compound, method, remark, conduction band offset (second layer relative to the first layer) [eV]
"Hg0.5Zn0.125Mg0.375S0.375Se0.5Te0.125/Cd0.1875Mg0.8125S0.4375Se0.5625 interface, coherently strained to (001)-oriented InP", ML-HSE06+SOC, this method failed a lab check, 1.15
"GaP/ZnSe interface, coherently strained to (110)-oriented ZnS", ML-HSE06+SOC, this method failed a lab check, -0.10
In0.375Ga0.625N/GaN on AlN(0001), ML-HSE06+SOC, this method failed a lab check, 1.02
"InAs1−xPx (x = 0.8125)/InxGa1−xP (x = 0.4375) interface, coherently strained to (001)-oriented GaAs", ML-HSE06+SOC, this method failed a lab check, 0.44
"GaSb/In0.125Al0.75Ga0.125As0.1875Sb0.8125 interface, coherently strained to (001)-oriented GaSb", ML-HSE06+SOC, this method failed a lab check, 0.42
"HgxZn1−xS (x = 0.5)/InAs interface, coherently strained to (001)-oriented AlP0.8125Sb0.1875", ML-HSE06+SOC, this method failed a lab check, 0.06
"ZnO/MgxZn1−xO (x = 0.25) interface, coherently strained to (0001)-oriented Cd0.125Zn0.875O", ML-HSE06+SOC, this method failed a lab check, 0.34
"HgxMg1−xSe (x = 0.5625)/ZnxMg1−xTe (x = 0.3125) interface, coherently strained to (110)-oriented ZnTe", ML-HSE06+SOC, this method failed a lab check, 1.72
In0.8125Al0.1875As0.875P0.125/In0.125Ga0.875As0.4375P0.5625 on In0.5625Al0.4375P(001), ML-HSE06+SOC, this method failed a lab check, 0.40
In0.0625Ga0.9375As/In0.8125Al0.1875P on GaAs(110), ML-HSE06+SOC, this method failed a lab check, 0.18
"InP/In0.25Al0.5625Ga0.1875As0.4375Sb0.5625 interface, coherently strained to (110)-oriented InP", ML-HSE06+SOC, this method failed a lab check, 0.57
AlAs0.8125Sb0.1875/GaP0.6875Sb0.3125 on GaAs(001), ML-HSE06+SOC, this method failed a lab check, 0.30
"In0.125Al0.875As0.3125Sb0.6875/In0.625Al0.125Ga0.25As interface, coherently strained to (001)-oriented InP", ML-HSE06+SOC, this method failed a lab check, -0.85
"ZnxCd1−xS (x = 0.5625)/Ge interface, coherently strained to (110)-oriented Ge", ML-HSE06+SOC, this method failed a lab check, 0.20
In0.0625Al0.75Ga0.1875N/Al0.0625Ga0.9375N on Al0.1875Ga0.8125N(10−10), ML-HSE06+SOC, this method failed a lab check, -0.51
"ZnxCd1−xSe (x = 0.0625)/In0.125Al0.875As0.125Sb0.875 interface, coherently strained to (001)-oriented InAs", ML-HSE06+SOC, this method failed a lab check, 1.23